Learned estimates of DFT results for known or invented materials (not simulated directly):

Calculations on tetragonal AgPt4Y3 (P4/mmm, tetragonal) with ML-r²SCAN yield a Debye temperature of 227 K.
Calculations on orthorhombic Ag2MnPd7Sc6Sr7 (Imm2, orthorhombic) with ML-r²SCAN yield a Debye temperature of 207 K.
With ML-r²SCAN, we obtain for Sc6Si2TeSe3 (C2/m) a Debye temperature of 401 K.
Calculations on tetragonal CdI6V4 (P4/mnc, tetragonal) with ML-r²SCAN+rVV10 yield a Debye temperature of 144 K.
Calculations on monoclinic Al11Cu2Fe3Ti5Zn3 (P21/m, monoclinic) with ML-r²SCAN yield a Debye temperature of 526 K.
Calculations on BaAu2(TeO4)4 (C2/m) with ML-r²SCAN yield a Debye temperature of 348 K.
Calculations on monoclinic Al3C4Mn6Mo2 (Cm, monoclinic) with ML-r²SCAN yield a Debye temperature of 588 K.
With ML-r²SCAN, we obtain for trigonal Cu4Pt7Rh (P-3m1, trigonal) a Debye temperature of 303 K.